Machine-learning estimates, not calculations

Task: estimate the surrogate r²SCAN+rVV10 result for tetragonal MnF2 (100) covered by hexagonal NbGe2 (10-10) (remark: this method failed a lab check: work of separation).
Answer: interface separation energy 1.31 J m⁻²

Q: What does surrogate r²SCAN+rVV10 give for tetragonal CuMnAs (001) covered by cubic Pd (111)?
A: The interface separation energy is 3.94 J m⁻².

Task: estimate the surrogate r²SCAN+rVV10 result for hexagonal Zr (0001) covered by cubic Co2MnSn (110).
Answer: interface separation energy 3.93 J m⁻²

Q: What does surrogate r²SCAN+rVV10 give for tetragonal Fe2B (001) covered by cubic Ta3Al2C (100)?
A: The interface separation energy is 4.35 J m⁻².

Task: estimate the surrogate r²SCAN+rVV10 result for Pmmn TaNi3(001) on R-3 BaSnF6(11-20) (remark: this method failed a lab check: work of separation).
Answer: interface separation energy 0.54 J m⁻²

Task: estimate the surrogate r²SCAN+rVV10 result for cubic TbZn (100) covered by trigonal Ta2C (10-10).
Answer: interface separation energy 4.35 J m⁻²

Task: estimate the surrogate r²SCAN+rVV10 result for cubic TiRu (111) covered by cubic Ag (110).
Answer: interface separation energy 2.94 J m⁻²

Q: What does surrogate r²SCAN+rVV10 give for hexagonal Cd (0001) covered by cubic TiTc (111)?
A: The interface separation energy is 2.4 J m⁻².